Estimates for ideal, clean interfaces

C15 NdPt<sub>2</sub> (111) with a fcc Pt (100) overlayer
functional: ML-predicted r²SCAN+rVV10
ideal work of separation: 4.62 J m-2

cubic Yb (111) with a rock-salt HoS (100) overlayer
functional: ML-predicted r²SCAN+rVV10
ideal work of separation: 1.27 J m-2

orthorhombic Ag<sub>2</sub>GeS<sub>3</sub> (110) with a cubic InSb (100) overlayer
functional: ML-predicted r²SCAN+rVV10
ideal work of separation: 0.87 J m-2

orthorhombic IrSi (101) with a hexagonal MgB<sub>2</sub> (10-10) overlayer
functional: ML-predicted r²SCAN+rVV10
ideal work of separation: 3.44 J m-2

rosiaite-type PbSb<sub>2</sub>O<sub>6</sub> (11-20) with a hexagonal TaSi<sub>2</sub> (0001) overlayer
functional: ML-predicted r²SCAN+rVV10
remark: this method failed a lab check: work of separation
ideal work of separation: 2.72 J m-2

rock-salt NaI (100) with a cubic ThN (100) overlayer
functional: ML-predicted r²SCAN+rVV10
remark: this method failed a lab check: work of separation
ideal work of separation: 0.43 J m-2

tetragonal PdS (100) with an orthorhombic CaBr<sub>2</sub> (010) overlayer
functional: ML-predicted r²SCAN+rVV10
ideal work of separation: 0.48 J m-2

cubic BaS (100) with a fcc Ni (100) overlayer
functional: ML-predicted r²SCAN+rVV10
remark: this method failed a lab check: work of separation
ideal work of separation: 1.25 J m-2